{"formula": "NaCd₂NiRu", "sg": "No. 225", "xc": "ML-DFT (r2SCAN)", "shear modulus [GPa]": 34.1}
{"formula": "Mg₇Ni₁₂TiO₃₂", "sg": "No. 8", "xc": "ML-r2SCAN+U", "shear modulus [GPa]": 64}
{"formula": "MgTi₂₇SeS₆", "sg": "No. 156", "xc": "ML-r2SCAN+D4", "shear modulus [GPa]": 62}
{"formula": "Bi₂CoBO₆", "sg": "No. 8", "xc": "ML-hybrid DFT (HSE06)", "shear modulus [GPa]": 34.7}
{"formula": "Na₂Zr₂O", "sg": "No. 123", "xc": "ML-DFT (r2SCAN)", "shear modulus [GPa]": 23.8}
{"formula": "KNa₂Rb₄B₇O₁₄", "sg": "No. 2", "xc": "ML-DFT (r2SCAN)", "shear modulus [GPa]": 15.7}
{"formula": "Sc₂BC₂", "sg": "No. 139", "xc": "ML-r2SCAN+rVV10", "shear modulus [GPa]": 72}
{"formula": "LaFe₂PtB₂", "sg": "No. 166", "xc": "ML-DFT (r2SCAN)", "shear modulus [GPa]": 78}
{"formula": "C₁₂H₆O₂Cl₄", "sg": "No. 5", "xc": "ML-r2SCAN+rVV10", "shear modulus [GPa]": 6.1}
{"formula": "Sc₁₅ZnCu₆Ag₃Rh₅", "sg": "No. 1", "xc": "ML-DFT (r2SCAN)", "shear modulus [GPa]": 37.8}
{"formula": "Ra₂(BO₃)Br", "sg": "No. 164", "xc": "ML-DFT (r2SCAN)", "shear modulus [GPa]": 17.7}
{"formula": "Sc₄Co₅Sb", "sg": "No. 166", "xc": "ML-DFT (r2SCAN)", "shear modulus [GPa]": 75}
{"formula": "La₂Al₂₆V₁₄Au₃", "sg": "No. 71", "xc": "ML-DFT (r2SCAN)", "shear modulus [GPa]": 87}
{"formula": "Rb₂NpSnTe₄", "sg": "No. 10", "xc": "ML-r2SCAN+rVV10", "shear modulus [GPa]": 15.2}
{"formula": "Sc₂Mg₃N₄", "sg": "No. 143", "xc": "ML-DFT (r2SCAN)", "shear modulus [GPa]": 80}
{"formula": "Zr₁₂Sc₇Al₂Zn₃In₂", "sg": "No. 71", "xc": "ML-DFT (r2SCAN)", "shear modulus [GPa]": 45.5}